ML estimates for materials that may not exist:

[ML-r2SCAN+SOC] BaAgP (I41md): valence spin splitting = 6.35 meV